intermetallic ScCo2 (R-3m, No. 166), neutral missing cobalt atom (v_Co), cobalt chemical potential at its upper limit
functional: ML-r²SCAN
formation energy: 1.67 eV

Y2Ti2CoSi4Ge2Mo7 (P21/m), neutral Y vacancy, Y-rich
functional: ML-r²SCAN
formation energy: 3.98 eV

BiYSe3 (bismuth yttrium selenide) (Pnma, No. 62), neutral missing selenium atom (v_Se), selenium chemical potential at its upper limit
functional: ML-r²SCAN
formation energy: 2.21 eV

CsFeTi2O6 (cesium iron titanium oxide) (I4_1/a, No. 88), neutral missing oxygen atom (v_O), oxygen chemical potential at its upper limit
functional: ML-r²SCAN+U
formation energy: 4.36 eV

CaRh2Sb (Fm-3m), neutral Sb vacancy, Sb-rich
functional: ML-r²SCAN+rVV10
formation energy: 2.20 eV

AgSc5S4 (I4/m), neutral S vacancy, S-rich
functional: ML-r²SCAN
formation energy: 4.66 eV

intermetallic Fe3Ir13 (P-3, No. 147), neutral missing iridium atom (v_Ir), iridium chemical potential at its upper limit
functional: ML-r²SCAN
formation energy: 1.67 eV

Cu2CdGeTe2S2 (C2), neutral Cu vacancy, Cu-rich
functional: ML-r²SCAN+rVV10
formation energy: 0.24 eV

Cr2La2C2N (C2/m, No. 12), neutral missing nitrogen atom (v_N), nitrogen chemical potential at its upper limit
functional: ML-r²SCAN
formation energy: 3.02 eV

Zn2SbN3 (Cmc2_1, No. 36), neutral missing zinc atom (v_Zn), zinc chemical potential at its upper limit
functional: ML-r²SCAN
formation energy: 4.46 eV

LuTa3In2O12 (Cmcm), neutral Ta vacancy, Ta-rich
functional: ML-r²SCAN
formation energy: 16.04 eV

YZr4Sb5 (yttrium zirconium antimonide) (I4/m, No. 87), neutral missing antimony atom (v_Sb), antimony chemical potential at its upper limit
functional: ML-r²SCAN
formation energy: 3.22 eV

Ca8Ni3Si12 (calcium nickel silicide) (Amm2, No. 38), neutral missing calcium atom (v_Ca), calcium chemical potential at its upper limit
functional: ML-r²SCAN
formation energy: 2.97 eV

Pt4Cr3ScLi4O16 (P2, No. 3), neutral missing oxygen atom (v_O), oxygen chemical potential at its upper limit
functional: ML-r²SCAN+U
formation energy: 2.77 eV

Li2AlCrO4 (lithium aluminum chromium oxide) (P2/m, No. 10), neutral missing chromium atom (v_Cr), chromium chemical potential at its upper limit
functional: ML-r²SCAN+U
formation energy: 7.62 eV

MnNi9Ga2 (P4/mmm), neutral Mn vacancy, Mn-rich
functional: ML-r²SCAN
formation energy: 2.43 eV